Surrogate-model predictions

Formula	Space group	System	Theory	Remark	Result
zinc-blende CdTe	-	vacancy-mediated Y_Cd (V_Cd partner) carrying total charge -1	ML-HSE06	-	migration enthalpy 1.6 eV
monoclinic ZrO2	-	nearest-neighbour pair of Ti occupying one Zr site and Ta occupying one Zr site	estimated HSE06	shallow levels aren't counted	ε(+1/0) referenced to the valence band edge 3.51 eV
beta-Ga2O3	C2/m	substitutional La on the Ga sublattice beside a Ge atom occupying a Ga site	surrogate HSE06	shallow levels aren't counted	+2/+1 charge-state transition energy above the VBM 0.32 eV
diamond-cubic Ge	Fd-3m	S_Ge-O_i complex	surrogate HSE06	-	equilibrium binding energy at the valence band's top 0.46 eV
4H-SiC	P63mc	complex of substitutional Be on the Si site and interstitial Cl at nearest-neighbour separation	ML-predicted HSE06	-	energy lowering upon pairing, Be_Si(-2) + Cl_i(+1) → Be_Si–Cl_i(-1) 2.57 eV
Cu2O	Pn-3m	migration of interstitial bromine, cuprite, charge -1	surrogate HSE06	-	migration barrier 0.24 eV
Al2O3	R-3c	Cr atom at an interstitial site in charge state +2, corundum	ML-predicted r2SCAN	-	activation energy for migration 3.77 eV
diamond cubic Si	Fd-3m	iron interstitial beside a vacant silicon site	ML-estimated HSE06	-	pair binding energy at total charge +1 1.51 eV
monoclinic HfO2	-	nearest-neighbor pair of interstitial O and a Ni atom at an interstitial site	ML-predicted HSE06	-	neutral complex dissociation energy 2.23 eV
zinc-blende ZnS	F-43m	extra, interstitial Cu atom beside a Cr interstitial	ML-HSE06	-	binding energy with pair and constituents neutral 0.9 eV
α-quartz GeO2	P3121	Cl occupying one O site with substitutional S on the O site as its nearest neighbour	ML-HSE06	shallow levels aren't counted	+3/+2 transition level relative to the CBM (downward) 4.66 eV
zinc-blende ZnSe	-	extra H atom between lattice sites and Sc on the Zn sublattice on neighbouring sites	estimated HSE06	-	binding energy, neutral complex from neutral partners 2.09 eV
β-Si3N4	-	single C interstitial paired with substitutional B on the Si site at nearest-neighbour distance	surrogate HSE06	-	binding energy for B_Si(-1) + C_i(-2) → B_Si–C_i(-3) -0.61 eV
crystalline InGaZnO4, with Ga and Zn ordered in rows	-	substitutional Al on the In site with an extra O atom between lattice sites as its nearest neighbour	estimated HSE06	shallow levels aren't counted	transition level for +2/+1 relative to the VBM 0.25 eV
hafnon, HfSiO4	-	nearest-neighbor pair of Zn substituting for Hf and substitutional Y on the Hf sublattice	surrogate HSE06	shallow levels aren't counted	transition level below conduction band (-2/-3) 5.54 eV
zinc-blende BAs	-	-4 state of Hf substituting B and migrating via a B vacancy	surrogate HSE06	-	diffusion barrier 3.74 eV
Hf0.5Zr0.5O2 in hafnia's polar orthorhombic form, with Hf and Zr in alternate (001) planes	-	Re occupying one Zr site and substitutional Se on the O site on neighbouring sites	ML-estimated HSE06	shallow levels aren't counted	+3/+2 level relative to the VBM 2.6 eV
wurtzite AlN	-	nearest-neighbor pair of the N vacancy and substitutional K on the Al sublattice	ML-estimated HSE06	-	binding energy for all-neutral constituents 6.32 eV
In2O3	Ia-3	0 state of Ni(i), bixbyite	ML-predicted r2SCAN	-	diffusion barrier 1.03 eV
hexagonal La2O3	-	N_O-F_i complex	surrogate HSE06	shallow levels aren't counted	charge transition level (+1/0) below the conduction band minimum 3.17 eV
SrTiO3	-	diffusing Ge interstitials in charge state 0, tetragonal	estimated r2SCAN	-	migration barrier 1.04 eV
zinc-blende GaAs	-	Sb on Ga's site next to interstitial F	ML-predicted HSE06	-	binding energy (positive if they attract) (Sb_Ga(+2) + F_i(-1) → Sb_Ga–F_i(+1)) 0.74 eV
Si2N2O	Cmc21	C hopping via vacancies, orthorhombic, on N's site, paired with a vacancy of N, charge +2	ML-predicted HSE06	-	energy barrier for diffusion (excluding formation) 3.98 eV
wurtzite GaN	-	nearest-neighbour pair of a single Mn atom replacing Ga and Mn substituting for Ga	ML-estimated HSE06	-	charge-conserving binding energy for Mn_Ga(0) + Mn_Ga(0) → Mn_Ga–Mn_Ga(0) 0.56 eV
rhombohedral LaAlO3	-	B at a La site next to a vacant O site	ML-HSE06	-	binding energy of the complex formed via B_La(0) + v_O(0) → B_La–v_O(0) 0.52 eV
zinc-blende GaP	-	Ga vacancy immediately neighbouring the Mn interstitial	ML-HSE06	-	binding energy (positive if they attract) (Fermi level at the conduction band's bottom) 1.5 eV
GaSb	-	Si_Ga–V_Ga complex in charge state -2, zinc-blende	estimated r2SCAN	-	migration barrier 1.82 eV
hexagonal BN	-	P on B's site next to P on B's site	ML-predicted HSE06	shallow levels aren't counted	-1/-2 ionization level above the VBM 5.05 eV
α-quartz SiO2	-	Be in place of one Si atom next to P replacing a Si atom	ML-estimated HSE06	shallow levels aren't counted	transition level for -1/-3 relative to the VBM 7.64 eV
rock-salt MgO	-	Ba on Mg's site next to Fe on Mg's site	estimated HSE06	shallow levels aren't counted	energy of the 0/-1 transition above the valence band top 5.99 eV
litharge-type SnO	-	one Si atom in place of a host O atom adjacent to a single Mn interstitial	estimated HSE06	-	defect-pair binding energy for Si_O(0) + Mn_i(+1) → Si_O–Mn_i(+1) 0.8 eV
rutile SnO2	-	mobile interstitial S carrying total charge -2	surrogate r2SCAN	-	kinetic barrier to long-range diffusion 0.56 eV